Calculated results with some random noise added

crystal & case & functional & remark & result \\
\hline
wurtzite GaN & Mn_Ga-F_i pair & approximate HSE06 & Mn_Ga–F_i can rearrange into a lower defect & ε(+2/+1) above the valence band maximum 0.31 eV \\
ferroelectric orthorhombic HfO2 & substitutional Ta on the Hf site as a nearest neighbour of the N-on-O substitution & approximate HSE06 & - & thermodynamic charge transition level (0/-1) from the valence band 5.22 eV \\